The numbers that follow are not calculations or measurements: all are machine-learned estimates of what the specified method would give. Some random noise has been added.

If you need the association energy (neutral pair from neutral constituents, energy cost of separating the pair) for a C-for-S substitution paired with a Bi-for-S substitution (CS–BiS) in molybdenite (MoS2) (P63/mmc), ML-predicted HSE gives 0.2 eV.
For Sb (0001) on wurtzite-type GaN (11-20) with 1.8e14 H atoms per square centimetre trapped beneath the film (remark: this method failed its lab check), the impurity-modified work of separation expected from ML-predicted r2SCAN+rVV10 is about 0.6 J/m^2.
ML-predicted HSE puts the binding energy of the complex (energy released on pairing) for neutral defects for a complex of zirconium at an interstitial site and an antimony substitutional on oxygen in wurtzite ZnO (P6₃mc) at 2.21 eV.
ML-predicted HSE puts the binding energy (positive if they attract) (between neutral defects) for a pair made of a H interstitial defect and a Ti interstitial defect (Hᵢ–Tiᵢ) in diamond cubic Si at about 1.7 eV.
For the work of separation (relaxed separated slabs minus the joined interface, per unit area, with the impurity on its preferred side) of Sn (100) bonded to rock salt-type SrO (110) with P at 1/2 monolayer coverage in between (remark: this method failed a lab check: a work of adhesion's change between two substrates), ML-predicted r2SCAN+rVV10 yields 0.8 J/m^2.
Using ML-predicted HSE, we find that the pair binding energy (neutral pair from neutral constituents, positive if bound) for the carbon–yttrium complex (C_P–Y_Ga) in gallium monophosphide is about 0.7 eV.
For the interfacial segregation energy of the Pt/SiGe (001) heterointerface hosting the B_Si substitutional defect (remark: an idealized interface), ML-predicted r²SCAN yields 0.4 eV.
